CdP4O11 (#2) by ML-DFT (r2SCAN) → elastic stiffness C66 24.2 GPa
LaRhAl2 (#123) by ML-DFT (r2SCAN) → wavelength of the reflectance dip 536 nm
TlTmTe2 (#166), (10-14) surface by ML-r2SCAN+rVV10 (remark: 4f levels left out) → predicted E_gap at the surface 0.75 eV
Fe3Ru2Si3 (#193) by ML-DFT (r2SCAN) → interband part of Im ε(ω) at a photon energy of 1 eV 34.9
Er2CoSi2 (#12) by ML-DFT (r2SCAN) → solar-weighted absorptance of an optically thick sample 51.4 %
MgGeO3 (#148), Li_Mg by ML-hybrid DFT (HSE06) (remark: further charges may be stable) → transition level ε(0/-) measured down from the CBM 4.76 eV
Bi3Cu4Mg (#162) by ML-DFT (r2SCAN) → product of bulk resistivity and mean free path (ρ_0λ) along the optimal axis 14.5 ×10⁻¹⁶ Ω m²
Dy6Cd3W4S6O18 (#156) by ML-hybrid DFT (HSE06) (remark: 4f levels left out) → predicted E_g (direct) 2.42 eV